Values estimated by a neural network for known or invented materials.

ML-r2SCAN meta-GGA run on amorphous Ga60Al40 (remark: a learned potential made the glass) finished: ρ = 5.02 g/cm3
ML-r2SCAN and r2SCAN+rVV10 run on LiMg₂AlSe₄ (No. 121) finished: static dielectric constant = 6.7
ML-r2SCAN+rVV10 with HSE06 band edges run on molybdenum(110)–potassium chloride (001) interface finished: barrier height ΦBn = 2.04 eV
ML-r2SCAN meta-GGA run on film of crystalline Ta₃AuN₄ on a-HfO₂, with 4.5 interfacial O atoms per nm² (remark: a learned potential made the glass; this method failed a lab check) finished: metal gate effective work function = 4.89 eV
ML-r2SCAN+rVV10 run on cubic scandium trialuminide (111)/tetragonal Mn₂Au(103) junction (remark: this method failed a lab check) finished: work of separation per unit area = 2.90 J/m2
ML-r2SCAN meta-GGA run on Ca2MgPt4Ge3 (Pm) finished: predicted band gap = 0.00 eV
ML-r2SCAN meta-GGA run on Mo₄Tc(112̄0) (No. 166) finished: work function Φ = 4.64 eV
ML-r2SCAN+rVV10 run on As₂₁S₂₆Ti₅₃ glass (remark: a learned potential made the glass) finished: tensile modulus = 115 GPa
ML-r2SCAN+D3 run on amorphous Sb40As13Si15Se24S8 (remark: a learned potential made the glass) finished: ΔEf = -0.10 eV per atom
ML-HSE06 with spin–orbit coupling run on aluminum arsenide/Al₀.₆₂₅Ga₀.₃₇₅P interface, (110) orientation, at the in-plane lattice constant of Al₀.₀₆₂₅Ga₀.₉₃₇₅P (remark: this method failed a lab check) finished: CBO (Al₀.₆₂₅Ga₀.₃₇₅P − AlAs) = 0.29 eV
ML-r2SCAN+rVV10 run on rhombohedral germanium telluride (112̄0)/tetragonal tribarium silicate (001) junction (remark: this method failed a lab check) finished: work of separation per unit area = 0.87 J/m2
ML-r2SCAN meta-GGA run on La₃InN (No. 221) finished: elastic shear modulus = 45.1 GPa